Formula; Symmetry; System; Theory; Defect formation energy [eV]
SnGaCr; Cmce, No. 64; V_Cr^{0} center, Cr-rich limit; ML-r²SCAN; 0.6
HThN; P4/nmm; neutral N vacancy, N-rich; ML-r²SCAN; 3.8
WMgN2; R-3m, No. 166; V_N^{0} center, N-rich limit; ML-r²SCAN; 2.8
NbLuO4; P2/c, No. 13; V_O^{0} center, O-rich limit; ML-r²SCAN; 5.9
W2AlRbO8; P-3m1, No. 164; V_O^{0} center, O-rich limit; ML-r²SCAN; 5.5
CoMnCr2; Pmmm, No. 47; V_Cr^{0} center, Cr-rich limit; ML-r²SCAN; 2.0
CuAsSe; Pnma, No. 62; V_Cu^{0} center, Cu-rich limit; ML-r²SCAN; 0.3
LaBa2F7; Cm, No. 8; V_F^{0} center, F-rich limit; ML-r²SCAN; 6.1
Zn2Au5Na; Pbam, No. 55; V_Zn^{0} center, Zn-rich limit; ML-r²SCAN; 0.8
Nb2TaYO6; C2221, No. 20; V_Ta^{0} center, Ta-rich limit; ML-r²SCAN; 3.5
KSrTiTaO6; P-1; neutral O vacancy, O-rich; ML-r²SCAN; 5.5
OsU3Cs2O12; R-3m, No. 166; V_Cs^{0} center, Cs-rich limit; ML-r²SCAN; 3.6
Cu3Mn5; P4/mmm, No. 123; V_Cu^{0} center, Cu-rich limit; ML-r²SCAN; 1.2
Ti2LuLiO6; Pmn21, No. 31; V_O^{0} center, O-rich limit; ML-r²SCAN; 5.9
GaZnPd2Sc4; R-3m, No. 166; V_Pd^{0} center, Pd-rich limit; ML-r²SCAN; 2.4
ScTe; P-3m1, No. 164; V_Te^{0} center, Te-rich limit; ML-r²SCAN+rVV10; 4.0
Ca2BaTe3; Ima2, No. 46; V_Ba^{0} center, Ba-rich limit; ML-r²SCAN; 6.0
In2Li5; R-3m, No. 166; V_Li^{0} center, Li-rich limit; ML-r²SCAN; 0.8
Sn2ScLa2; Immm, No. 71; V_Sn^{0} center, Sn-rich limit; ML-r²SCAN; 3.0
Ta3ZrC4; Pm-3m, No. 221; V_Ta^{0} center, Ta-rich limit; ML-r²SCAN; 4.2
AgBS2; I-42d, No. 122; V_Ag^{0} center, Ag-rich limit; ML-r²SCAN; 0.6
Ra3In2V4O16; P21/c, No. 14; v_O^{0} center, O-rich limit; ML-HSE; 4.3
ZrScCaN3; Pnma, No. 62; V_N^{0} center, N-rich limit; ML-r²SCAN; 3.2
Th10SbTe8Pd; Cmme; neutral Sb vacancy, Sb-rich; ML-r²SCAN+rVV10; 3.9